## Na₂PuSeS₂ (space group I4/mmm)
ML-r2SCAN with spin–orbit coupling results
band gap Eg including spin-orbit coupling (r2SCAN): 0.34 eV

## MgGe₂B₂O₈ (space group P1̄)
ML-r2SCAN with spin–orbit coupling results
band gap Eg including spin-orbit coupling (r2SCAN): 4.54 eV

## C3H18N3Na3O9S3 (space group R-3)
ML-r2SCAN with spin–orbit coupling results
band gap Eg including spin-orbit coupling (r2SCAN): 3.27 eV

## Ra7Tl2Se6F8 (space group C2/m)
ML-r2SCAN with spin–orbit coupling results
band gap Eg including spin-orbit coupling (r2SCAN): 0.96 eV

## SrAgTeBr (space group R-3m)
ML-r2SCAN with spin–orbit coupling results
band gap Eg including spin-orbit coupling (r2SCAN): 1.88 eV

## Cs₂O (space group R3̄m)
ML-r2SCAN with spin–orbit coupling results
band gap Eg including spin-orbit coupling (r2SCAN): 1.67 eV

## LaGa3O6 (space group P-1)
ML-r2SCAN with spin–orbit coupling results
band gap Eg including spin-orbit coupling (r2SCAN): 3.57 eV

## Ge30H36Se4 (space group P-1)
ML-r2SCAN with spin–orbit coupling results
band gap Eg including spin-orbit coupling (r2SCAN): 1.80 eV

## AcCdAsO (space group P4/nmm)
ML-r2SCAN with spin–orbit coupling results
band gap Eg including spin-orbit coupling (r2SCAN): 1.21 eV

## YBiAl2O6 (space group Pmc21)
ML-r2SCAN with spin–orbit coupling results
band gap Eg including spin-orbit coupling (r2SCAN): 3.51 eV

## NaAlSn₂F₈ (space group P1̄)
ML-r2SCAN with spin–orbit coupling results
band gap Eg including spin-orbit coupling (r2SCAN): 4.35 eV

## Sr2Ag2SbP (space group P-6m2)
ML-r2SCAN with spin–orbit coupling results
band gap Eg including spin-orbit coupling (r2SCAN): 0.10 eV